Note: every value here is a machine-learned estimate of the named method's result; none was calculated or measured. Some random noise has been added.

Going by ML-HSE06, the pair binding energy for the 1NN complex of P on the B sublattice with Pt on the B sublattice in BN (F-43m) (remark: all defects neutral) should be 1.4 eV.
Modelling Ag occupying one Ga site directly beside Cu substituting for Ga in β-Ga2O3 with ML-HSE06, one finds that the binding energy (neutral pair relative to its separate neutral parts, positive if bound) is about 0.6 eV.
Modelling one As atom in place of a host S atom as a nearest neighbour of one O atom adsorbed on the sheet in monolayer MoS2 with ML-HSE06, one finds that the pair binding strength (energy by which the neutral pair lies below its separate neutral constituents) is 0.9 eV.
Going by ML-HSE06, the binding energy (neutral pair relative to its separate neutral parts, positive if bound) for substitutional Ca on the N site directly beside the V_Si defect in Si2N2O (Cmc21) should be 7.55 eV.
Checked the ML-HSE06 binding energy (energy released when two neutral defects form a neutral pair) for vanadium substituting for Si next to the Zr vacancy in zircon, ZrSiO4 and got 4.4 eV.
For a single Cd atom replacing Zr directly beside Si substituting for O in monoclinic ZrO2, the pair binding energy (neutral charge states, negative if unbound) at the ML-HSE06 level of theory is 4.14 eV.
Turning to Mn at an interstitial site next to an interstitial H atom in monoclinic HfO2, the ML-HSE06 binding energy (drop in energy from two distant neutral defects to one neutral pair) amounts to 1.4 eV.
The ML-HSE06 prediction for the defect-defect binding energy of HfZrO4 (Pc) with Sb at a site normally held by O sitting right next to La at a site normally held by Hf (remark: all defects neutral) is 1.5 eV.
Within ML-HSE06, the pair binding energy (energy of the isolated neutral defects minus that of the neutral pair) for monoclinic ZrO2 with Ti substituting for Zr sitting right next to a single Pd interstitial comes to about 0.7 eV.
The defect-pair binding energy (all species neutral, positive for attraction) obtained with ML-HSE06 for the V_Hf defect and the Co interstitial on neighbouring sites in polar orthorhombic HfO2 is 8.9 eV.
System: a single Cu atom replacing Mo paired with a vacancy on the Mo sublattice at nearest-neighbour distance in monolayer MoS2; functional: ML-HSE06; binding energy (energy released when two neutral defects form a neutral pair): 0.4 eV.
In this work, the binding energy (separated minus paired, all defects neutral) for an interstitial Ag atom taken up by an empty O lattice site in cuprite Cu2O at the ML-HSE06 level is about 1.3 eV.
The short answer is that the ML-HSE06 pairing energy (isolated neutral defects minus neutral pair, positive if bound) for an interstitial Cu atom directly beside the Ba_W substitutional defect in bulk 2H-WSe2 is 2.05 eV.
The ML-HSE06 prediction for the defect-defect binding energy of a single Si atom replacing Ga in the first coordination shell of Ni at an interstitial site in zinc-blende GaAs (remark: all defects neutral) is about 0.6 eV.
[ML-HSE06] The neutral-pair binding energy for the first-neighbour pair formed by As at a site normally held by Mo and La on the Mo sublattice in monolayer MoS2 is 1.0 eV.
As for monolayer MoS2 containing the Zr adatom and an adsorbed Ru atom as nearest neighbours, the defect-pair binding energy (all species neutral, positive for attraction) with ML-HSE06 comes out at 2.0 eV.
The binding energy (drop in energy from two distant neutral defects to one neutral pair) obtained with ML-HSE06 for F at a site normally held by C adjacent to a single Nb interstitial in 4H-SiC is about 4.1 eV.
If you need the complex binding energy (sum of the two neutral formation energies minus that of the neutral pair) for the nearest-neighbour pair of a single Sb atom replacing O and Sr on the Sn sublattice in SnO, ML-HSE06 gives -0.59 eV.
